Predictions of a model fitted to DFT for possibly hypothetical materials.

ML-r2SCAN with HSE06 band edges run on diamond(100)–Ti3Ga interface (remark: this method failed a lab check) finished: electron barrier = 3.64 eV
ML-r2SCAN+rVV10 run on MgNdGaO4 (R3m, rhombohedral) finished: static permittivity = 15.6
ML-HSE06 run on LiAlMo2P2O11 (P4/ncc, tetragonal) finished: estimated band gap = 2.43 eV
ML-r²SCAN run on amorphous Al2O3-Y2O3-Ta2O5 (26 mol% Y2O3 and 11 mol% Ta2O5, balance Al2O3) (remark: a learned potential made the glass) finished: formation energy = -3.29 eV/atom
ML-r2SCAN with HSE06 band edges run on InAl3P4 (P-43m), C on P's site, in the growth that favours it most (remark: further charges may be stable) finished: formation energy with Fermi level in mid gap = 1.56 eV
ML-r²SCAN run on Sb4TiN5 (I4/m, tetragonal) finished: bulk modulus = 80 GPa
ML-r2SCAN+rVV10 run on P-421c Pd4Se(001) on F-43m AlP(100), fit 2 (remark: this method failed a lab check) finished: work of separation = 3.36 J/m²
ML-HSE06 run on Ag2BeSiS4(010) (Pc, monoclinic), from the bulk band edges finished: ionization potential = 6.67 eV
ML-r2SCAN with HSE06's shift run on amorphous As43Ge22Se35 (remark: a learned potential made the glass; this method failed a lab check) finished: estimated Tauc gap = 1.10 eV
ML-HSE06 with spin–orbit coupling run on In0.125Al0.875N/In0.375Al0.5Ga0.125N on GaN(0001) (remark: this method failed a lab check) finished: electron barrier from the first layer into the second = -1.14 eV
ML-r²SCAN run on double perovskite Nd2MgTiO6 finished: bulk modulus = 171 GPa
ML-r²SCAN run on OsBeAl(110) (I4mm, tetragonal) finished: surface energy = 2.21 J/m²
ML-r2SCAN+rVV10 run on InAgTe2Se6 bilayer (remark: this method failed a lab check) finished: work of separation = 0.340 J/m²
ML-HSE06 run on Ba3Ca2Mg4P6O24 (P-3, trigonal) finished: electronic permittivity = 2.74
ML-r2SCAN+rVV10 with HSE06 band edges run on P-1 In4Sn3O12(001) on I4/mmm Ca2ZnN2(110) finished: valence offset (film less substrate) = -2.51 eV
ML-r2SCAN+U run on Sr6Ni5O15 (R-3, rhombohedral) finished: bulk modulus = 116 GPa
ML-r2SCAN+U run on NaCuO2 (Fd-3m, cubic) finished: estimated band gap = 0.78 eV
ML-r2SCAN with HSE06 band edges run on Ba4Sn3O10 (I4/mmm, tetragonal), point defect F_{O}, at the chemical potential limit most favorable to the defect (remark: further charges may be stable) finished: formation energy with Fermi level in mid gap = -0.75 eV
ML-r²SCAN run on ZnBe3Te4 (Pmn21, orthorhombic) finished: bulk modulus = 56 GPa
ML-r²SCAN run on solid solution of sulfur in tungsten at a temperature of 400 K finished: free energy of segregation to grain boundaries = -2.93 eV
ML-r²SCAN run on BaZnTi2N4 (P6322, hexagonal) (remark: without LO-TO splitting) finished: top optical phonon = 829 cm⁻¹
ML-r2SCAN+rVV10 run on Gd2MgO2Se2(01-15) (R-3m, rhombohedral) finished: ionization potential = 5.19 eV
ML-r²SCAN run on Nb (Im-3m), dilute Ti solute finished: heat of solution from its element = 0.20 eV
ML-r²SCAN run on amorphous La2O3-Bi2O3 (45 mol% Bi2O3, balance La2O3) (remark: a learned potential made the glass) finished: static dielectric constant = 22.7
ML-r2SCAN+rVV10 run on NaCrGeSe3 (P21/m) finished: mean electron mass = 1.21 electron masses
ML-r²SCAN run on LaPdTl (P-62m), neutral La vacancy, La-rich finished: defect formation energy = 3.18 eV
ML-r2SCAN+rVV10 run on cubic FeCo(110) on top of tetragonal ScVO4(100) (remark: this method failed a lab check) finished: work of separation = 1.30 J/m²
ML-r²SCAN run on Se2Pd9Au (P4/mmm) finished: bulk modulus = 155 GPa
ML-PBEsol run on Zr3Sc7O14(001) (Cm, monoclinic) finished: surface energy = 1.29 J/m²
ML-r²SCAN run on amorphous Co46Al45Ta9 (remark: a learned potential made the glass) finished: formation energy = -0.19 eV/atom
ML-HSE06 run on BaSrCeBiO6 (P-1, triclinic) finished: estimated band gap = 1.33 eV
ML-HSE06 run on BaTaV3O11 (C2/c, monoclinic) finished: energy of formation = -2.72 eV per atom